ML estimates for possibly hypothetical materials:

compound  space group  system  method  remark  result
LaAlSe₃  C2/c  -  ML-r²SCAN+rVV10  -  bulk modulus K 45.3 GPa
Mg₉Sb₄As₂  I4̄2d  native Mg interstitial  ML-r²SCAN+rVV10 with HSE06 band edges  further charges may be stable  (+1/0) donor level above the valence band 1.41 eV
Ca₇Ni₄Ge₁₃  P4/m  -  ML-r2SCAN meta-GGA  -  predicted band gap 0.00 eV
Gd₇Pt₂Te₂  Imm2  -  ML-r2SCAN meta-GGA  -  shear modulus G 26.9 GPa
RbBiS2  Fdd2  -  ML-r²SCAN+rVV10  -  shear modulus G 12.7 GPa
BeCuF₄  Pnma  -  ML-r²SCAN+rVV10  -  bulk modulus K 60 GPa
crystalline V₃HfN₄ on top of a-ZrO₂  -  -  ML-r2SCAN meta-GGA  a learned potential made the glass  unrelaxed Wad 2.18 J m⁻²
K₃BiTe₃  P2₁3  -  ML-r2SCAN meta-GGA  without LO-TO splitting  ω_max(Γ) 151 cm⁻¹
Ca₈Zn₇NiSn₈N₁₆  Ima2  -  ML-r2SCAN meta-GGA  -  bulk modulus K 90 GPa
Au₃Ge  I4/mcm  (100) face  ML-r²SCAN+rVV10  -  work function 4.86 eV
Mg₃Ta₄InSiC₆  C2/m  -  ML-r2SCAN meta-GGA  -  bulk modulus K 151 GPa
Mg6Ti9MnTe2Pd9  P4mm  -  ML-r2SCAN meta-GGA  -  predicted band gap 0.00 eV
HfSn₃F₁₂  P1̄  Hf monovacancy  ML-r²SCAN+rVV10 with HSE06 band edges  further charges may be stable  (+1/0) donor level above the valence band 0.93 eV
Na₂Ni₃Cl₈  R3̄m  (101̄1) face, from the bulk band edges  ML-HSE06 hybrid DFT  -  ionisation energy 7.85 eV
amorphous Zn₁₅.₈Ga₁₄.₆In₈.₈W₂.₅O₅₈.₃  -  -  ML-r²SCAN+rVV10  a learned potential made the glass  density ρ 5.91 g cm⁻³
amorphous Zn₁₅.₈Hf₁₁.₆Si₁₁.₂O₆₁.₄  -  -  ML-r2SCAN meta-GGA  a learned potential made the glass  total dielectric constant (electronic + ionic) 11.6